Machine-learning estimates, not calculations

formula & functional & work of separation (WoS) [J/m2] \\
\hline
LiZnN (110) [F-43m]/BaBiO$_{3}$ (111) [C2/m] & ML-estimated r2SCAN+rVV10 & 1.88 \\
NiB (110) [Cmcm]/Ra (110) [Im-3m] & ML-estimated r2SCAN+rVV10 & 2.11 \\